Machine-learning estimates, not calculations

formula & theory & remark & work of separation (WoS) [J/m^2] \\
\hline
film of Pd$_2$Ge(10$\bar{1}$0) (P$\bar{6}$2m) on potassium bromide (110) (Fm$\bar{3}$m) & estimated r2SCAN+rVV10 & this method failed a lab check: work of separation & 0.6 \\
I4/mcm W5Si3(100) on P213 CoSi(100) & estimated r2SCAN+rVV10 & - & 2.98 \\
R32 Ni3S2(01-12) on I-42d CuGaSe2(103) & estimated r2SCAN+rVV10 & this method failed a lab check: work of separation & 1.59 \\
film of potassium auride oxide (110) (Pm$\bar{3}$m) on lithium peroxide (11$\bar{2}$0) (P6$_3$/mmc) & estimated r2SCAN+rVV10 & - & 1.25 \\